# ML estimates for possibly hypothetical materials (not first-principles results)

When tetragonal V₄Cr₃Ir (space group P4/mmm) is calculated with ML-DFT-r2SCAN, the mean ε2 over 800–2500 nm (interband only, no Drude term) is 35.8.

We ran ML-DFT-r2SCAN on hexagonal YRuN₂ (space group P6₃/mmc) and found that its net magnetic moment μ is 0.000 μB per atom.